These calculated values have been blurred a little, so none is exact

approximate HSE06 gives a F_i interstitial beside silicon substituting for hafnium in monoclinic HfO2 [P21/c] (remark: Si_Hf–F_i(+2) can rearrange into a lower defect; Si_Hf–F_i can rearrange into a lower defect; the host may rearrange around Si_Hf–F_i(+2); F_i(+1) can rearrange into a lower defect; F_i can rearrange into a lower defect) a binding energy of the +2 complex of 0.4 eV.
approximate HSE06 predicts that the Y-on-Hf substitution next to Ti at a site normally held by Hf in HfZrO4 [Pc] (an ordered alloy) has an association energy for Ti_Hf(0) + Y_Hf(-1) → Ti_Hf–Y_Hf(-1) of 0.63 eV.